formula  method  remark  work of separation [J/m²]
Ag (111) bonded to rock salt-structured HfC (001)  ML-r2SCAN+rVV10  this method failed a lab check  1.7
Na(110) on SiO2(110) (rutile structure)  ML-r2SCAN+rVV10  this method failed a lab check  1.2
K(110) on B-ended HfB2(0001) (aluminium diboride structure)  ML-r2SCAN+rVV10  this method failed a lab check  2.0
Ti (0001) bonded to rock salt-structured KCl (001)  ML-r2SCAN+rVV10  this method failed a lab check  0.6
Rh (001) bonded to FeB-structured TiSi (210)  ML-r2SCAN+rVV10  this method failed a lab check  5.1
Li (110) bonded to rock salt-structured MgO (001)  ML-r2SCAN+rVV10  this method failed a lab check  0.6
Pd(001) on GaN(10−10) (wurtzite structure)  ML-r2SCAN+rVV10  this method failed a lab check  2.4
Zr(0001) on N-ended Ta2N(−12−11) (ε-Fe2N structure)  ML-r2SCAN+rVV10  this method failed a lab check  4.2
CuZn(110) on Sr-ended SrHfO3(101) (orthorhombic perovskite structure)  ML-r2SCAN+rVV10  this method failed a lab check  1.1
V (110) bonded to Ta-terminated ε-Fe2N-structured Ta2N (10−11)  ML-r2SCAN+rVV10  this method failed a lab check  4.8
Pd(001) on V2O5(001) (shcherbinaite structure)  ML-r2SCAN+rVV10  this method failed a lab check  0.9
Mg(0001) on ZrC(001) (rock salt structure)  ML-r2SCAN+rVV10  this method failed a lab check  1.6
CuZn(110) on GeO2(110) (rutile structure)  ML-r2SCAN+rVV10  this method failed a lab check  1.2
Pd (001) bonded to Ta-terminated CuAl2-structured Ta2B (001)  ML-r2SCAN+rVV10  this method failed a lab check  5.7
Ga (010) bonded to C-terminated ζ-Fe2N-structured W2C (110)  ML-r2SCAN+rVV10  this method failed a lab check  2.2
La (111) bonded to orthorhombic perovskite-structured LaScO3 (010)  ML-r2SCAN+rVV10  this method failed a lab check  2.2
Re (0001) bonded to antifluorite-structured Li2O (111)  ML-r2SCAN+rVV10  this method failed a lab check  0.7
Ir (111) bonded to Ti-terminated Mn5Si3-structured Ti5Si3 (0001)  ML-r2SCAN+rVV10  this method failed a lab check  5.1
Cr (110) bonded to anti-anatase-structured Mo2N (101)  ML-r2SCAN+rVV10  this method failed a lab check  4.1
Ag (001) bonded to rhenium diboride-structured ReB2 (10−10)  ML-r2SCAN+rVV10  this method failed a lab check  2.7
Co(0001) on KBr(110) (rock salt structure)  ML-r2SCAN+rVV10  this method failed a lab check  0.5
AgMg (110) bonded to rock salt-structured TiC (110)  ML-r2SCAN+rVV10  this method failed a lab check  2.8
CoAl (110) bonded to fluorite-structured CaF2 (111)  ML-r2SCAN+rVV10  this method failed a lab check  0.4
Fe (110) bonded to C40-structured TaSi2 (0001)  ML-r2SCAN+rVV10  this method failed a lab check  4.8